{"compound": "LaFeGa", "space_group": "C2/m, No. 12", "system": "(100) face", "method": "ML-r2SCAN meta-GGA", "specific surface energy [J/m^2]": 0.88}
{"compound": "perovskite CaMoO3", "system": "(101) face", "method": "ML-r2SCAN meta-GGA", "specific surface energy [J/m^2]": 1.38}